Surrogate-model predictions

Task: estimate the surrogate r2SCAN+rVV10 result for R-3m Bi2GeTe4(0001) on R-3m MgAl2Se4(0001).
Answer: work of separation 0.19 J/m²

Q: What does surrogate r2SCAN+rVV10 give for In(110) grown on CuCl(110) (remark: this method failed a lab check: work of separation)?
A: The work of separation is 0.55 J/m².

Q: What does surrogate r2SCAN+rVV10 give for Tl(0001) deposited on TiB(101) (remark: this method has passed no lab check, and failed one on pairs that react)?
A: The work of separation is 1.77 J/m².

Task: estimate the surrogate r2SCAN+rVV10 result for LaBi(100) grown on IrO₂(110).
Answer: work of separation 2.78 J/m²

Task: estimate the surrogate r2SCAN+rVV10 result for SmRh(100) grown on AuI(001) (remark: this method failed a lab check: work of separation).
Answer: work of separation 1.55 J/m²

Task: estimate the surrogate r2SCAN+rVV10 result for R-3c LaCuO3(10-14) on P63/mmc Nb2GaC(0001).
Answer: work of separation 6.09 J/m²

Q: What does surrogate r2SCAN+rVV10 give for SrNbO₃(010) grown on SrS₂(112) (remark: this method failed a lab check: work of separation)?
A: The work of separation is 1.95 J/m².

Task: estimate the surrogate r2SCAN+rVV10 result for P213 CoSi(110) on Fddd Sc2S3(001) (remark: this method failed a lab check: work of separation).
Answer: work of separation 0.93 J/m²

Q: What does surrogate r2SCAN+rVV10 give for P63/mcm Ti5Si3(10-10) on Fm-3m Ar(100) (remark: this method failed a lab check: work of separation)?
A: The work of separation is 0.24 J/m².

Task: estimate the surrogate r2SCAN+rVV10 result for Cr₃C₂(001) grown on SrGeTeO₆(11-20) (remark: this method failed a lab check: work of separation).
Answer: work of separation 3.76 J/m²

Q: What does surrogate r2SCAN+rVV10 give for KBr(110) grown on NaF(100)?
A: The work of separation is 0.25 J/m².

Q: What does surrogate r2SCAN+rVV10 give for Pbcn BiVO4(010) on P63mc GaN(11-20)?
A: The work of separation is 1.49 J/m².

Q: What does surrogate r2SCAN+rVV10 give for TaAs₂(20-1) grown on trigonal La₂O₃(0001) (remark: this method failed a lab check: work of separation)?
A: The work of separation is 0.93 J/m².

Q: What does surrogate r2SCAN+rVV10 give for PbS(100) grown on ScNiBi(110)?
A: The work of separation is 1.35 J/m².

Task: estimate the surrogate r2SCAN+rVV10 result for MoSi₂(001) grown on Nb₃B₄(001).
Answer: work of separation 4.81 J/m²

Q: What does surrogate r2SCAN+rVV10 give for MoP(10-10) grown on Cu₂CdSiSe₄(010) (remark: this method failed a lab check: work of separation)?
A: The work of separation is 0.78 J/m².

Task: estimate the surrogate r2SCAN+rVV10 result for Er(10-10) grown on Au(100).
Answer: work of separation 3.62 J/m²

Q: What does surrogate r2SCAN+rVV10 give for NdHg(111) grown on VH₂(111)?
A: The work of separation is 2.03 J/m².

Q: What does surrogate r2SCAN+rVV10 give for Pb(001) on VSi-ended V3Si(001) (A15 structure) (remark: this method has passed no lab check, and failed one on pairs that react)?
A: The work of separation is 2.01 J/m².

Q: What does surrogate r2SCAN+rVV10 give for V₃Ge(100) grown on ThGe(100)?
A: The work of separation is 2.49 J/m².

Task: estimate the surrogate r2SCAN+rVV10 result for Fm-3m Ca(111) on P63/mmc V2AlC(10-10).
Answer: work of separation 1.77 J/m²

Q: What does surrogate r2SCAN+rVV10 give for NiSi₂(111) grown on Os(0001)?
A: The work of separation is 3.95 J/m².

Task: estimate the surrogate r2SCAN+rVV10 result for Fm-3m CaTe(100) on F-43m GaP(110).
Answer: work of separation 0.32 J/m²

Task: estimate the surrogate r2SCAN+rVV10 result for Sb(0001) grown on Fe₃C(010).
Answer: work of separation 2.21 J/m²